Values estimated by a neural network for possibly hypothetical materials.

- Cu₂MgSiTeSe₃ (Cm), N on the Te site (N_Te): ML-DD-RSH-CAM (remark: further charges may be stable) (0/-1) thermodynamic transition level above the valence band edge 0.19 eV
- Y₂Hf₂O₅Se₂ (I4/mmm), Au on the Se site (Au_Se): ML-r²SCAN with HSE06 band edges (remark: further charges may be stable) (0/-1) thermodynamic transition level above the valence band edge 1.32 eV
- CaSeO4 (I41/a), F on O's site: ML-HSE06 (remark: further charges may be stable) (0/-1) thermodynamic transition level above the valence band edge 2.81 eV
- SiSeS (Cmmm), Al on the Si site (Al_Si): ML-HSE06 (remark: further charges may be stable) (0/-1) thermodynamic transition level above the valence band edge 0.71 eV
- Na2MgSi5O12 (P2/c), Li on Mg's site: ML-HSE06 (remark: further charges may be stable) (0/-1) thermodynamic transition level above the valence band edge 0.97 eV
- Mg3P2 (Ia-3), Au on Mg's site: ML-r²SCAN with HSE06 band edges (remark: further charges may be stable) (0/-1) thermodynamic transition level above the valence band edge 0.93 eV
- Sr₂Bi₂O₂Se₃ (C2/m), Li on the Sr site (Li_Sr): ML-DD-RSH-CAM (remark: further charges may be stable) (0/-1) thermodynamic transition level above the valence band edge 0.00 eV
- GdIn₂O₄ (gadolinium indium oxide) (P6₃cm), In-on-Gd antisite defect (In_Gd): ML-r²SCAN with HSE06 band edges (remark: further charges may be stable) (0/-1) thermodynamic transition level above the valence band edge 1.55 eV
- ScAlTeO₆ (P3̄1c), F on the O site (F_O): ML-HSE06 (remark: further charges may be stable) (0/-1) thermodynamic transition level above the valence band edge 3.89 eV
- Mg₃ZnO₄ (magnesium zinc oxide) (Pm3̄m), P on the O site (P_O): ML-HSE06 (remark: further charges may be stable) (0/-1) thermodynamic transition level above the valence band edge 2.16 eV
- Ba4In2Te2Se5 (P4/mbm), N on Te's site: ML-HSE06 (remark: further charges may be stable) (0/-1) thermodynamic transition level above the valence band edge 1.26 eV
- Mg2Sn2Sb3P (C2), In on Sn's site: ML-HSE06 (remark: further charges may be stable) (0/-1) thermodynamic transition level above the valence band edge 0.01 eV